Machine-learning estimates, not calculations

compound & symmetry & case & functional & result \\
\hline
wurtzite AlN & - & single La atom replacing Al as a nearest neighbour of the N vacancy & surrogate HSE06 & binding energy for La_Al(0) + v_N(0) → La_Al–v_N(0) 1.79 eV \\
monoclinic HfO2 & - & Al_Hf-Lu_Hf complex & ML-predicted HSE06 & binding energy (positive if they attract) (between neutral defects) 1.52 eV \\
monoclinic ZrO2 & - & complex of Ti on the Zr sublattice and substitutional Ti on the Zr site at nearest-neighbour separation & estimated HSE06 & binding energy in the neutral charge state 0.11 eV \\
wurtzite GaN & - & Na-on-Ga substitution directly beside the Na_Ga substitutional defect & estimated HSE06 & binding energy (attraction positive) for Na_Ga(0) + Na_Ga(0) → Na_Ga–Na_Ga(0) 1.42 eV \\
silicon & - & N interstitial and substitutional Au on the Si site on neighbouring sites & ML-HSE06 & binding energy when E_F lies at the valence band's top 0.91 eV \\
4H-SiC & - & Ge-on-Si substitution and the F_Si substitutional defect side by side & ML-HSE06 & binding energy (positive if they attract) (F_Si(-1) + Ge_Si(0) → F_Si–Ge_Si(-1)) 0.35 eV \\
θ-Al2O3 & - & complex of C substituting for O and Sr occupying one Al site at nearest-neighbour separation & surrogate HSE06 & charge-neutral pair binding energy 2.54 eV \\
CuAu-I ordered InGaAs2 & P-4m2 & Re on the Ga site beside Ge on the In site, an ordered alloy & surrogate HSE06 & binding energy associated with Ge_In(+1) + Re_Ga(+1) → Ge_In–Re_Ga(+2) -0.25 eV \\
alpha-quartz SiO2 & P3221 & F_i-Li_i complex & ML-predicted HSE06 & binding energy (positive if they attract) (Fermi level at mid-gap) 1.49 eV \\
β-Ga2O3 & - & Ta on Ga's site next to interstitial H & ML-estimated HSE06 & fixed-charge binding energy (q = +2) -0.37 eV \\
cubic BAs & F-43m & Ta on B's site next to interstitial vanadium (V, which isn't a vacancy) & ML-estimated HSE06 & pairing energy ((Ta_B–vanadium_i)• formed from Ta_B× + vanadium_i•, energy cost of separating the pair) 0.86 eV \\